Machine-learning estimates, not calculations

V_Ge-mediated Cr_Ge diffusion in Ge (+1 charge state) was studied in surrogate HSE, where its migration barrier equals 1.11 eV. Nb diffusing interstitially in tetragonal ZrO2 (P4_2/nmc, No. 137) (tetragonal, +4 charge state) was studied in ML-predicted HSE, where its migration barrier equals 2.54 eV. Within estimated r²SCAN, Cr migration by the interstitial mechanism in AlN (P63mc) (wurtzite, charge +1) is found to have a migration barrier of 2.04 eV. Within ML-r²SCAN, As migration by the vacancy mechanism in ZnTe (F-43m) (zinc-blende, on Te's site, paired with a vacancy of Te, charge +1) is found to have a migration barrier of 1.56 eV. Within estimated HSE, Fe diffusing interstitially in monoclinic Al2O3 (C2/m, No. 12) (θ-phase, neutral) is found to have a migration barrier of 0.19 eV. Within estimated r²SCAN, Ni migration by the interstitial mechanism in HfO2 (P21/c) (monoclinic, charge +1) is found to have a migration barrier of 2.58 eV. V_Si-mediated Cr_Si diffusion in hexagonal SiC (P6_3mc, No. 186) (4H, -1 charge state) was studied in ML-r²SCAN, where its migration barrier equals 4.01 eV. Within ML-predicted r²SCAN, Cu diffusing interstitially in MgO (+2 charge state) is found to have a migration barrier of 0.63 eV. W migration by the interstitial mechanism in Si (Fd-3m) (diamond-cubic, charge +2) was studied in ML-predicted HSE, where its migration barrier equals 1.66 eV. Zr diffusing interstitially in AlAs (neutral) was studied in ML-r²SCAN, where its migration barrier equals 1.79 eV. Ge diffusing interstitially in cubic BN (F-43m, No. 216) (zinc-blende, neutral) was studied in ML-r²SCAN, where its migration barrier equals 2.1 eV. Within estimated r²SCAN, Co migration by the interstitial mechanism in TiO2 (I41/amd) (anatase, charge +1) is found to have a migration barrier of 0.88 eV. C migration by the interstitial mechanism in Y3Al5O12 (Ia-3d) (garnet, charge +4) was studied in ML-r²SCAN, where its migration barrier equals 1.56 eV. Within ML-estimated HSE, V_O-mediated Si_O diffusion in trigonal La2O3 (P-3m1, No. 164) (hexagonal, -2 charge state) is found to have a migration barrier of 2.91 eV. Within ML-predicted r²SCAN, V_Ti-mediated Na_Ti diffusion in cubic TiC (Fm-3m, No. 225) (rock-salt) is found to have a migration barrier of 4.77 eV. Within estimated HSE, Re diffusing interstitially in rhombohedral LaAlO3 (R-3c, No. 167) (rhombohedral, +2 charge state) is found to have a migration barrier of 2.01 eV. Within ML-r²SCAN, In diffusing interstitially in rhombohedral LiTaO3 (R3c, No. 161) (rhombohedral, +1 charge state) is found to have a migration barrier of 1.18 eV. Within ML-estimated r²SCAN, N diffusing interstitially in cubic In2O3 (Ia-3, No. 206) (bixbyite, -1 charge state) is found to have a migration barrier of 1.78 eV. W diffusing interstitially in ZnSe (neutral) was studied in surrogate r²SCAN, where its migration barrier equals 1.09 eV. V_Zn-mediated Sr_Zn diffusion in ZnO (-2 charge state) was studied in estimated r²SCAN, where its migration barrier equals 1.48 eV. Within ML-r²SCAN, As diffusing interstitially in cubic Cu2O (Pn-3m, No. 224) (cuprite, +3 charge state) is found to have a migration barrier of 0.9 eV. Within surrogate r²SCAN, Nb diffusing interstitially in cubic CaF2 (Fm-3m, No. 225) (fluorite-type, +2 charge state) is found to have a migration barrier of 2.38 eV. V_Si-mediated Zn_Si diffusion in cubic CoSi2 (Fm-3m, No. 225) (fluorite-type) was studied in ML-predicted r²SCAN, where its migration barrier equals 1.92 eV. Within surrogate HSE, He diffusing interstitially in monoclinic Ga2O3 (C2/m, No. 12) (β-phase, neutral) is found to have a migration barrier of 0.37 eV.